Estimated by a model fitted to DFT

TiNiSn(110) [F-43m] covered by ErMg(110) [Pm-3m] by ML-estimated r²SCAN+rVV10 (remark: this method failed a lab check: work of separation) → interface separation energy 2.91 J m⁻²
Fm-3m Cu(100) on P63/mmc Re(10-11) by ML-estimated r²SCAN+rVV10 → interface separation energy 4.28 J m⁻²
GaS(0001) [P63/mmc] covered by MgAu(110) [Pm-3m] by ML-estimated r²SCAN+rVV10 (remark: this method failed a lab check: work of separation) → interface separation energy 0.42 J m⁻²
Mo3Ga(110) [Pm-3n] covered by NiAl(110) [Pm-3m] by ML-estimated r²SCAN+rVV10 → interface separation energy 4.29 J m⁻²
C2/m Ni3Sn4(20-1) on I4/mmm MoSi2(101) by ML-estimated r²SCAN+rVV10 → interface separation energy 2.49 J m⁻²
Fm-3m Co(100) on Fddd TiSi2(001) by ML-estimated r²SCAN+rVV10 → interface separation energy 4.78 J m⁻²
Cd(0001) bonded to Ta-ended aluminium diboride-type TaB2(0001) by ML-estimated r²SCAN+rVV10 (remark: this method has passed no lab check, and failed one on pairs that react) → work of interfacial separation per unit area 3.08 J m⁻²
KLaTe2(10-14) [R-3m] covered by ZrRu(110) [Pm-3m] by ML-estimated r²SCAN+rVV10 (remark: this method failed a lab check: work of separation) → interface separation energy 1.45 J m⁻²
GaN(10-10) [P63mc] covered by CdSe(110) [F-43m] by ML-estimated r²SCAN+rVV10 → interface separation energy 0.73 J m⁻²
RbLuO2(10-14) [R-3m] covered by MoP(0001) [P-6m2] by ML-estimated r²SCAN+rVV10 (remark: this method failed a lab check: work of separation) → interface separation energy 1.02 J m⁻²
Pm-3m Ni3Si(110) on F-43m BN(110) by ML-estimated r²SCAN+rVV10 (remark: this method failed a lab check: work of separation) → interface separation energy 2.66 J m⁻²
KMgF3(100) [Pm-3m] covered by PdGe(101) [Pnma] by ML-estimated r²SCAN+rVV10 (remark: this method failed a lab check: work of separation) → interface separation energy 0.46 J m⁻²